These calculated values have been blurred a little, so none is exact.

This section concerns Ge_La–Hf_La in hexagonal La₂O₃ (remark: the host may rearrange around Ge_La–Hf_La(0); a level of Hf_La(0) may be missing), whose complex binding energy (neutral pair from neutral constituents, positive if bound) in approximate HSE06 is 2.69 eV.
Based on approximate r2SCAN, the grain-boundary segregation free energy ΔG_seg for Os dissolved in Cu at 550 K is estimated at -0.28 eV.
The approximate r²SCAN+rVV10 with HSE06 band edges value of the CBM of SrBi₂Ta₂O₉ relative to Ba₃MgNb₂O₉ for the SrBi₂Ta₂O₉ (110)/Ba₃MgNb₂O₉ (10-12) heterojunction is about -0.86 eV.
For a system consisting of the InN (11-20)/SrHBr (001) heterojunction, the approximate r²SCAN+rVV10 with HSE06 band edges VBM of InN relative to SrHBr is about 0.36 eV.
[approximate LDA (Quantum ESPRESSO, on a learned potential's structure)] The segregation energy normalized by the number of defects for the Cu Σ5(210) grain boundary with substitutional S at the tight site is about -1.35 eV.
For reference, the approximate HSE06 complex binding energy (EF = Ev + Eg/2, positive if bound) for Be_Si–Fᵢ in 4H-CSi (P6₃mc, #186) (remark: Be_Si–F_i can rearrange into a lower defect) is 1.45 eV.
For a system consisting of Mo (110) on an InGaSb₂ (100) [zincblende (110)] substrate (remark: this method failed a lab check: a barrier's change between two metals on one substrate), the approximate r²SCAN+rVV10 with HSE06 band edges φBn is about -0.14 eV.
